Machine-learning estimates, not calculations

When Ta3Al2C(100) on LaNi2(100) is calculated with ML-estimated r2SCAN+rVV10, the work of separation W_sep is 3.85 J/m².
We ran ML-estimated r2SCAN+rVV10 on GdSb(100) on Zn(0001) and found that its work of separation W_sep is 1.22 J/m².
We ran ML-estimated r2SCAN+rVV10 on Pnma Cr3C(011) on Pnma CaTiO3(001) (remark: this method failed a lab check: work of separation) and found that its work of separation W_sep is 2.37 J/m².
We ran ML-estimated r2SCAN+rVV10 on P6322 Ni3N(10-11) on R-3m RbTmO2(0001) (remark: this method failed a lab check: work of separation) and found that its work of separation W_sep is 0.59 J/m².
When NbB(001) on TiTe2(0001) is calculated with ML-estimated r2SCAN+rVV10, the work of separation W_sep is 1.36 J/m².
When BaMoO3(110) on InTe(100) is calculated with ML-estimated r2SCAN+rVV10, the work of separation W_sep is 0.83 J/m².
We ran ML-estimated r2SCAN+rVV10 on Ti5Si3(10-11) on Rh2P(110) and found that its work of separation W_sep is 3.91 J/m².
We ran ML-estimated r2SCAN+rVV10 on LaCd(110) on WC(10-10) and found that its work of separation W_sep is 3.18 J/m².
We ran ML-estimated r2SCAN+rVV10 on IrSi(010) on RuO2(110) and found that its work of separation W_sep is 3.14 J/m².
We ran ML-estimated r2SCAN+rVV10 on Cmcm Pd3Te2(010) on Fm-3m Rb2Se(110) (remark: this method failed a lab check: work of separation) and found that its work of separation W_sep is 0.78 J/m².
We ran ML-estimated r2SCAN+rVV10 on NbSb2(20-1) on HfSi2(010) and found that its work of separation W_sep is 2.47 J/m².
When tetragonal MoO2(100) on K(111) is calculated with ML-estimated r2SCAN+rVV10, the work of separation W_sep is 1.49 J/m².
We ran ML-estimated r2SCAN+rVV10 on V3Ge(110) on TiO(20-1) and found that its work of separation W_sep is 3.37 J/m².
When Pd4Se(100) on SrSnO3(001) is calculated with ML-estimated r2SCAN+rVV10 (remark: this method failed a lab check: work of separation), the work of separation W_sep is 1.52 J/m².
When TiSi2(010) (Cmcm) on CaAg(111) is calculated with ML-estimated r2SCAN+rVV10, the work of separation W_sep is 1.88 J/m².
When V3S(101) on Na(110) is calculated with ML-estimated r2SCAN+rVV10, the work of separation W_sep is 1.08 J/m².